amorphous Be2Ga2O5 on monolayer MoS2 was studied in ML-r2SCAN with hybrid band edges (remark: a learned potential made the glass; this method failed a lab check), where its CBO (Be<sub>2</sub>Ga<sub>2</sub>O<sub>5</sub> − MoS<sub>2</sub>) equals 1.52 eV.
Within ML-DFT (r2SCAN), SrZrC2O7 in P-1 is found to have a r2SCAN electronic dielectric constant of 3.09.
amorphous HfSiO<sub>4</sub> covered by crystalline Ru<sub>3</sub>ScN<sub>4</sub> was studied in ML-DFT (r2SCAN) (remark: a learned potential made the glass; this method failed a lab check), where its effective work function of the metal on the dielectric equals 4.28 eV.
Within ML-r2SCAN+rVV10, Tl(0001) on CaWO4(112) (scheelite structure) (remark: this method failed a lab check) is found to have a work of separation W<sub>sep</sub> of 0.38 J/m².